Crystal & Symmetry & Theory & Reflectivity at 550 nm [%] \\
\hline
Zr3PtF & Cmcm & ML-r²SCAN & 55.6 \\